Rough figures, taken from calculations and perturbed at random.

The approximate HSE06 E_bind (energy released on pairing) for neutral pair from neutral constituents for the complex formed by a carbon substitutional on nitrogen and the boron vacancy in hexagonal BN (remark: C_N–v_B(0) can rearrange into a lower defect; C_N–v_B can rearrange into a lower defect; v_B can rearrange into a lower defect) is 2.2 eV.
Note on the complex formed by a carbon substitutional on gallium and a manganese substitutional on gallium in wurtzite GaN: E_bind (energy released on pairing) for neutral pair from neutral constituents with approximate HSE06 is 2.19 eV.
For reference, the approximate HSE06 E_bind (energy released on pairing) for neutral pair from neutral constituents for the complex formed by a gallium substitutional on aluminum and the hydrogen interstitial in 2H-AlN is -0.09 eV.
The entry for the complex formed by a lanthanum substitutional on zirconium and a strontium substitutional on hafnium in ordered Hf0.5Zr0.5O2 (Pc, #7, an ordered alloy) records the approximate HSE06 E_bind (energy released on pairing) for neutral pair from neutral constituents as about 0.12 eV.
As for the complex formed by a calcium substitutional on aluminum and a hafnium substitutional on aluminum in alpha-Al2O3, the E_bind (energy released on pairing) for neutral pair from neutral constituents with approximate HSE06 comes out at 6.72 eV.
Going by approximate HSE06, the E_bind (energy released on pairing) for neutral pair from neutral constituents for the complex formed by a sulfur substitutional on arsenic and the arsenic vacancy in CuAu-I ordered In0.5Ga0.5As (P-4m2, #115, an ordered alloy) should be about 0.30 eV.
Within the approximate HSE06 approximation, the E_bind (energy released on pairing) for neutral pair from neutral constituents for the complex formed by a carbon substitutional on nitrogen and a phosphorus substitutional on silicon in β-Si3N4 (P63/m, #176) takes the value about 4.0 eV.
Going by approximate HSE06, the E_bind (energy released on pairing) for neutral pair from neutral constituents for the complex formed by a carbon substitutional on oxygen and the hydrogen interstitial in baddeleyite (ZrO2) should be about 3.1 eV.
What does approximate HSE06 give for the E_bind (energy released on pairing) for neutral pair from neutral constituents of the complex formed by a germanium substitutional on aluminum and the aluminum vacancy in sapphire (Al2O3) (remark: Ge_Al–v_Al can rearrange into a lower defect; v_Al can rearrange into a lower defect)? 5.5 eV.
In the case of the complex formed by a tin substitutional on gallium and a zirconium substitutional on gallium in monoclinic Ga2O3, the E_bind (energy released on pairing) for neutral pair from neutral constituents from approximate HSE06 is about -0.51 eV.
Turning to the complex formed by a silicon substitutional on aluminum and a silicon substitutional on aluminum in wurtzite AlN (P63mc, #186), the approximate HSE06 E_bind (energy released on pairing) for neutral pair from neutral constituents amounts to 0.78 eV.
Based on approximate HSE06, the E_bind (energy released on pairing) for neutral pair from neutral constituents for N on P's site next to P on In's site in zinc-blende InP (F-43m) is estimated at about 1.2 eV.
Approximate HSE06 puts the E_bind (energy released on pairing) for neutral pair from neutral constituents for the complex formed by a gallium substitutional on silicon and a vanadium substitutional on silicon in 4H-SiC at 1.71 eV.
The approximate HSE06 number for the E_bind (energy released on pairing) for neutral pair from neutral constituents of Mg on Ga's site next to a vacancy of Ga in beta-Ga2O3 (C2/m) (remark: Mg_Ga–v_Ga(0) can rearrange into a lower defect; Mg_Ga–v_Ga can rearrange into a lower defect; v_Ga can rearrange into a lower defect) is 0.2 eV.
We report the approximate HSE06 E_bind (energy released on pairing) for neutral pair from neutral constituents for the complex formed by a silicon substitutional on zirconium and a strontium substitutional on zirconium in m-ZrO2 (remark: the host may rearrange around Si_Zr–Sr_Zr(0); the host may rearrange around Sr_Zr(0)) as 1.41 eV.
